## Cd(0001) on LaOCl(001) (matlockite structure)
ML-r2SCAN+rVV10 with HSE06 band edges results
n-SBH: 1.4 eV